Machine-learning estimates for real and hypothetical materials

## BiAuSc$_2$O$_6$ (space group Imma)
ML-r2SCAN with spin–orbit coupling results
conduction spin splitting coefficient α: 0.000 eV Å

## K$_3$CdAl$_5$O$_{10}$ (space group P2$_1$/c)
ML-r2SCAN with spin–orbit coupling results
conduction spin splitting coefficient α: 0.000 eV Å

## K$_6$O$_2$S (space group C2/m)
ML-r2SCAN with spin–orbit coupling results
conduction spin splitting coefficient α: 0.000 eV Å

## BaU2S5 (space group P21/c)
ML-r2SCAN with spin–orbit coupling results
conduction spin splitting coefficient α: 0.000 eV Å